Estimated by a model fitted to DFT

ML-predicted HSE run on 4H-SiC, complex of substitutional tin on the carbon site and substitutional platinum on the silicon site (remark: shallow levels aren't counted) finished: trap level E_t − E_v (+/0) = 0.96 eV
surrogate HSE run on polar orthorhombic HfO2 (#29), complex of substitutional rhenium on the hafnium site and substitutional silver on the hafnium site (remark: shallow levels aren't counted) finished: trap level E_t − E_v (2+/+) = 1.06 eV